formula, space group, case, functional, result
In2Se5, I4/m, temperature: 300 K, ML-r2SCAN+rVV10, lattice thermal conductivity κl in the absence of isotopic disorder 2.43 W/mK
LuCrSe3, Pnma, temperature: 300 K, ML-r2SCAN meta-GGA, lattice thermal conductivity κl in the absence of isotopic disorder 2.07 W/mK
AgNbS3, P31, -, ML-r2SCAN meta-GGA, "κL (avg., isotopically pure, 300 K, r2SCAN-BTE) 1.54 W/mK"
Sr2Si5N8, Cc, temperature: 300, ML-r2SCAN meta-GGA, "κL (avg., isotopically pure, 300 K, r2SCAN-BTE) 9.5 W/mK"
Rb3Sr2Cu5F20, Pm, temperature: 300 K, ML-r2SCAN meta-GGA, lattice thermal conductivity κl in the absence of isotopic disorder 0.99 W/mK
C13H10CuN2O6, P-1, -, ML-r2SCAN meta-GGA, "κL (avg., isotopically pure, 300 K, r2SCAN-BTE) 2.03 W/mK"
Li2Mn2NiTe2O12, C2/c, temperature: 300 K, ML-r2SCAN+U, lattice thermal conductivity κl in the absence of isotopic disorder 7.9 W/mK
Ac2MoO5, Pnma, temperature: 300 K, ML-r2SCAN meta-GGA, lattice thermal conductivity κl in the absence of isotopic disorder 3.3 W/mK